These calculated values have been blurred a little, so none is exact

[approximate r²SCAN] GaP (gallium monophosphide), N_{i} diffusion, singly negative: migration barrier (in all three dimensions) = 1.84 eV
[approximate HSE] sapphire (aluminum(III) oxide), complex formed by an interstitial H atom and Al-site Si: binding energy (positive if they attract) (Si_Al(0) + H_i(-1) → Si_Al–H_i(-1)) = 1.42 eV
[approximate HSE] InGaZnO4 (indium gallium zinc oxide) (P2/m), complex formed by a vacancy on the Zn sublattice and Ga-site Al, modeled as an ordered alloy (remark: the host may rearrange around Al_Ga–v_Zn(+1); a lower state of Al_Ga–v_Zn(+1) may be missing; Al_Ga–v_Zn can rearrange into a lower defect; the host may rearrange around v_Zn(+1); a lower state of v_Zn(+1) may be missing): binding energy (positive if they attract) (Al_Ga(0) + v_Zn(+1) → Al_Ga–v_Zn(+1)) = 0.16 eV
[approximate HSE] Si (elemental silicon), complex formed by an interstitial H atom and a substitutional Ge dopant: binding energy (positive if they attract) (Ge_Si(0) + H_i(+1) → Ge_Si–H_i(+1)) = 0.05 eV
[approximate HSE] 4H-carborundum (P6_3mc), complex formed by antisite Si on the C sublattice and C-site N: binding energy (positive if they attract) (N_C(+1) + Si_C(0) + 2 e⁻ → N_C–Si_C(-1)) = -0.21 eV
[approximate HSE] monoclinic zirconium(IV) oxide (P2_1/c), complex formed by a vacancy on the O sublattice and Zr-site La: binding energy (positive if they attract) (La_Zr(-1) + v_O(0) → La_Zr–v_O(-1)) = 0.35 eV
[approximate HSE] GaN (gallium mononitride), complex formed by Ga-site Zn and N-site As (remark: As_N–Zn_Ga can rearrange into a lower defect): binding energy (positive if they attract) (As_N(0) + Zn_Ga(-1) → As_N–Zn_Ga(-1)) = 0.26 eV
[approximate HSE] InP (indium monophosphide), complex formed by P-site C and P-site C: binding energy (positive if they attract) (C_P(-1) + C_P(-1) + 4 h⁺ → C_P–C_P(+2)) = 2.86 eV
[approximate HSE] GaAs (gallium monoarsenide), complex formed by As-site O and As-site N: binding energy (positive if they attract) (between neutral defects) = 0.54 eV
[approximate r²SCAN] rhombohedral lithium metatantalate, Ca_{i} diffusion, doubly positive (remark: In r2SCAN the search met a form with two or more host atoms on other elements' sites, 3.2 eV under the path's top): migration barrier (in all three dimensions) = 4.51 eV
[approximate HSE] HfSiO4 (hafnium(IV) silicate) (I4_1/amd), complex formed by Hf-site Ti and Si-site P: transition level above valence band (-1/-2) = 6.11 eV
[approximate HSE] c-boron monoarsenide, complex formed by a vacancy on the B sublattice and a vacancy on the As sublattice (remark: v_As–v_B can rearrange into a lower defect; v_As(0) can rearrange into a lower defect): binding energy (positive if they attract) (between neutral defects) = 2.78 eV
[approximate HSE] zinc-blende ZnS, Co_{i} diffusion, singly positive, unpaired electrons: 2: migration barrier (in all three dimensions) = 1.12 eV
[approximate HSE] 2H-tungsten(IV) selenide, complex formed by a vacancy on the W sublattice and Se-site N (remark: N_Se–v_W(0) is lower with its parts further apart): binding energy (positive if they attract) (between neutral defects) = -0.14 eV
[approximate HSE] monoclinic HfO2 (P21/c), N on O's site next to Si on Hf's site (remark: some electrons of N_O–Si_Hf(-2) may be the host's own): binding energy (positive if they attract) (N_O(-1) + Si_Hf(-1) → N_O–Si_Hf(-2)) = -0.59 eV
[approximate r²SCAN] AlAs (F-43m), Au migration by the interstitial mechanism, zinc-blende, charge +1: migration barrier (in all three dimensions) = 0.11 eV
[approximate HSE] A-lanthanum sesquioxide, complex formed by a vacancy on the O sublattice and La-site Hf (remark: a level of Hf_La(0) may be missing): binding energy (positive if they attract) (between neutral defects) = -0.37 eV
[approximate r²SCAN] Rh (Fm-3m), Cr migration by the vacancy mechanism, fcc, on Rh's site, paired with a vacancy of Rh: migration barrier (in all three dimensions) = 1.72 eV
[approximate HSE] AlN (aluminium nitride), complex formed by a native N interstitial and N-site S (remark: the host may rearrange around S_N–N_i(+2)): transition level above valence band (+2/+1) = 1.09 eV
[approximate HSE] ZrSiO4 (zirconium(IV) silicate) (I4_1/amd), complex formed by Zr-site La and Si-site Al (remark: the host may rearrange around Al_Si–La_Zr(+1)): transition level above valence band (+1/-1) = 0.82 eV
[approximate HSE] low quartz (silicon(IV) oxide), complex formed by Si-site Hf and O-site C (remark: C_O–Hf_Si(+1) may not be converged; the host may rearrange around C_O–Hf_Si(+1)): transition level above valence band (+1/0) = 3.37 eV
[approximate HSE] HfZrO4 (Pc), C on O's site next to La on Hf's site, an ordered alloy: transition level below conduction band (+1/-1) = 2.36 eV
[approximate HSE] monoclinic gallium sesquioxide, complex formed by an interstitial H atom and a vacancy on the O sublattice (remark: the atom fills the vacancy): binding energy (positive if they attract) (Fermi level at the conduction band's bottom) = 0.35 eV